ML estimates for possibly hypothetical materials (not first-principles results)

Calculations on intermetallic LaAlPd (P63/mmc) with ML-r2SCAN yield a Drude plasma frequency of 4.06 eV.
With ML-r2SCAN, we obtain for intermetallic TaZrNbPd (P4mm) a Drude plasma frequency of 5.00 eV.
Calculations on Sr2Pd6Sb (strontium palladium antimonide) (C2/m) with ML-r2SCAN yield a Drude plasma frequency of 3.54 eV.
With ML-r2SCAN, we obtain for Y7ZnNi3Ge4 (yttrium zinc nickel germanide) (P3m1) a Drude plasma frequency of 2.04 eV.
With ML-r2SCAN, we obtain for Sr3Mg8Al4Ag9 (P21/m) a Drude plasma frequency of 3.84 eV.
With ML-r2SCAN, we obtain for intermetallic Pt2Ag4Rh3 (P-1) a Drude plasma frequency of 3.85 eV.
Calculations on Mn14Zn7Pd20Rh21 (C2/m) with ML-r2SCAN yield a Drude plasma frequency of 2.79 eV.
With ML-r2SCAN+rVV10, we obtain for La3Hf7PPbN9 (P21/m) a Drude plasma frequency of 2.78 eV.
Calculations on intermetallic AlRuAu12 (C2/m) with ML-r2SCAN yield a Drude plasma frequency of 4.66 eV.
Calculations on intermetallic Mg3ZrAu2 (Pmc21) with ML-r2SCAN yield a Drude plasma frequency of 3.43 eV.
Calculations on AuHfTe (gold hafnium telluride) (P213) with ML-r2SCAN+rVV10 yield a Drude plasma frequency of 3.01 eV.
With ML-r2SCAN, we obtain for intermetallic Sr4Ca5Mg2 (Pmna) a Drude plasma frequency of 2.43 eV.
Calculations on intermetallic Mn2GaCo (P21) with ML-r2SCAN yield a Drude plasma frequency of 1.83 eV.
With ML-r2SCAN, we obtain for La8Dy7Tl14Ir3Au7 (P-43m) a Drude plasma frequency of 1.87 eV.
Calculations on intermetallic LiCo6Ni4 (Pm) with ML-r2SCAN yield a Drude plasma frequency of 5.37 eV.
With ML-r2SCAN, we obtain for intermetallic MnPt9Sn2 (P4/mmm) a Drude plasma frequency of 3.26 eV.
Calculations on SrScPt2Zn2 (P-3m1) with ML-r2SCAN yield a Drude plasma frequency of 4.64 eV.
Calculations on intermetallic Ba5SnAu (P21/m) with ML-r2SCAN yield a Drude plasma frequency of 1.19 eV.
With ML-r2SCAN, we obtain for AgMn4C2S (P-6m2) a Drude plasma frequency of 2.01 eV.
With ML-r2SCAN, we obtain for intermetallic Ta2WIr (P4/mmm) a Drude plasma frequency of 5.34 eV.
Calculations on Y4Sc2Sn2C (yttrium scandium tin carbide) (P-1) with ML-r2SCAN yield a Drude plasma frequency of 1.77 eV.
With ML-r2SCAN, we obtain for intermetallic CaMgZn (Amm2) a Drude plasma frequency of 4.45 eV.
Calculations on Y3SiTe2 (C2/m) with ML-r2SCAN+rVV10 yield a Drude plasma frequency of 3.48 eV.
With ML-r2SCAN, we obtain for intermetallic V3MnNi2 (P4/mmm) a Drude plasma frequency of 4.16 eV.